Properties predicted by machine learning for real and hypothetical materials:

[an ML model of the study of adsorption in HSE06 (starting from r2SCAN+rVV10's structures)] Hg7W (Fm-3m), (111) surface: HSE06 adsorption energy of HCOO = -1.24 eV
[ML-DFT (r2SCAN)] Sr3Ca4Mg (P4/mmm), (111) surface: r²SCAN adsorption energy of H = -0.84 eV
[ML-RPBE] YMg9Pd3(10-1) (No. 12): Ead of O using RPBE = -2.23 eV
[ML-DFT (r2SCAN)] ThNi2Si2 (I4/mmm), (103) surface: CH3 adsorption energy using the regularized-restored SCAN (r²SCAN) functional = 0.22 eV
[ML-RPBE] MgCoRuSn(110) (No. 216): Ead of O using RPBE = -0.60 eV
[ML-DFT (r2SCAN)] Sc6AsS3(100) (No. 12): r²SCAN adsorption energy of O = -3.81 eV
[an ML model of the study of adsorption in HSE06+D4 (starting from r2SCAN's structures)] RbTl2P3F18(012) (No. 47): ΔE_ads of F (HSE06-D4) = 2.27 eV
[an ML model of the study of adsorption in HSE06 (starting from r2SCAN's structures)] AuCu2Zn9(0001) (No. 194): HSE06 adsorption energy of CH3 = 1.02 eV
[ML-RPBE] La2Y3Ag3(105) (No. 71): COOH adsorption energy (RPBE) = -2.20 eV
[an ML model of the study of adsorption in HSE06+D4 (starting from r2SCAN's structures)] WCu3(001) (No. 59): CO adsorption energy (HSE06+D4) = -1.68 eV
[an ML model of the study of adsorption in HSE06 (starting from r2SCAN+rVV10's structures)] Zn2Be3Te5(100) (No. 4): oxygen adsorption energy calculated with the HSE06 hybrid functional = 0.83 eV
[ML-DFT (r2SCAN)] FeIr4In3(100) (No. 229): CH3 adsorption energy using the regularized-restored SCAN (r²SCAN) functional = 0.30 eV
[ML-RPBE] Ba10Sr2As7P(21-30) (No. 186): Ead of H using RPBE = 0.05 eV
[ML-RPBE] ZrTa3B4(010) (No. 25): CO adsorption energy (RPBE) = -2.68 eV
[ML-RPBE] PtZr3(117) (No. 123): Ead of H using RPBE = -0.94 eV
[an ML model of the study of adsorption in HSE06+D4 (starting from r2SCAN+rVV10's structures)] MnAu2Ge2(103) (No. 139): ΔE_ads of S (HSE06-D4) = -0.81 eV